formula  space group  case  method  percentage contribution of four-phonon processes to the scattering of heat-carrying phonons
MnCrAs2O7  P-1  at 300 K  ML-r2SCAN+U  12.0
RuTc₂Tb₂Rb₂K₂O₁₁  P2₁/c, no. 14  at a temperature of 300 K  ML-r2SCAN meta-GGA  8.3
SnZnSbP  I2₁2₁2₁, no. 24  at a temperature of 300 K  ML-r2SCAN+rVV10  12.3
MgGeF₆  P-1, no. 2  at a temperature of 300 K  ML-r2SCAN meta-GGA  11.5